Neural-network predictions (not first-principles results)

Ag4(SeO4)W (space group P2_13, No. 198) | ML-r2SCAN meta-GGA | electronic permittivity by r2SCAN: 6.01